These calculated values have been blurred a little, so none is exact

With approximate r2SCAN, we obtain for Zr(Ga) diffusing via V(Ga) carrying total charge -2 in GaAs (zinc-blende) a kinetic barrier to long-range diffusion (in all three dimensions) of 1.85 eV.
Calculations on vanadium migration by the vacancy mechanism in Pt (Fm-3m) (fcc, on Pt's site, paired with a vacancy of Pt) with approximate DFT-r2SCAN (remark: In r2SCAN the guest polarises the host, so that the supercell has 14 Bohr magnetons at the lowest form, and 4 at the saddle) yield a migration barrier for 3D diffusion of 1.85 eV.
Calculations on mobile interstitial Mo carrying total charge +3 in ZnSe (zinc-blende, unpaired electrons: 3) with approximate r2SCAN yield a kinetic barrier to long-range diffusion (in all three dimensions) of 1.62 eV.
Calculations on C substituting N and migrating via a N vacancy [0] in cubic BN with approximate HSE06 yield a long-range migration barrier (in all three dimensions) of 7.37 eV.
With approximate HSE06, we obtain for W_i [0] in GaSb (zinc-blende) (remark: At the highest saddle the closed shell isn't the lowest electronic state; If the spin changes on the way, to 2 unpaired electrons, the barrier in r2SCAN in the smaller cell could be as low as 1.24 eV; In r2SCAN, in the smaller cell, this record's own spin lies at only 1.50 eV at the highest saddle of the path with 2 unpaired electrons; If the spin changes on the way, to 4 unpaired electrons, the barrier in HSE06 could be as low as 1.10 eV) a migration barrier (in all three dimensions) of 2.05 eV.
Calculations on Si-site Sb with an adjacent Si vacancy [0] in SiC (3C, unpaired electrons: 1) with approximate r2SCAN yield an activation energy for migration (in all three dimensions) of 4.65 eV.
With approximate r2SCAN, we obtain for the interstitial Ni atom carrying total charge 0 in wurtzite AlN a migration barrier (within the (0 0 1) plane) of 1.05 eV.
With approximate r2SCAN, we obtain for H migration by the interstitial mechanism in HfSiO4 (I41/amd) (zircon-type, charge +1) a rate-limiting migration barrier (along [0 0 1]) of 0.03 eV.
With approximate r2SCAN, we obtain for B(i) in Au (fcc) an energy barrier for diffusion (excluding formation) (in all three dimensions) of 0.78 eV.
With approximate r2SCAN, we obtain for the -2 state of interstitially diffusing S in Al2O3 (corundum) an energy barrier for diffusion (excluding formation) (in all three dimensions) of 2.51 eV.
Calculations on Hf_i carrying total charge +2 in BAs (F-43m) (zinc-blende) with approximate HSE06 yield a migration barrier (in all three dimensions) of 2.05 eV.
With approximate r2SCAN, we obtain for Cr on interstitial sites [+3] in YF3 (Pnma) (orthorhombic, unpaired electrons: 3) (remark: The lowest form's or the saddle's largest moves, in the smaller cell and then in HSE06, add up to over 0.8 Å, so HSE06's value is less sure) an activation energy for migration (along [0 1 0]) of 2.37 eV.
Calculations on the interstitial Ag atom in charge state +2 in GeO2 (P42/mnm) (rutile, unpaired electrons: 1) with approximate HSE06 yield a migration barrier (along [0 0 1]) of 0.48 eV.
With approximate r2SCAN, we obtain for mobile interstitial As in charge state -1 in zinc-blende CdTe a hopping barrier for long-range diffusion (in all three dimensions) of 0.42 eV.
Calculations on In in interstitial configuration [+3] in GaN (P63mc) (wurtzite) with approximate HSE06 (remark: In r2SCAN a form with the displaced host atom further from the guest, or the host further rearranged, lies up to 0.3 eV below the lowest compact form) yield an energy barrier for diffusion (excluding formation) (within the (0 0 1) plane) of 1.22 eV.
Calculations on B substituting C and migrating via a C vacancy in TaC (Fm-3m) (rock-salt) with approximate r2SCAN yield an activation energy for migration (in all three dimensions) of 4.33 eV.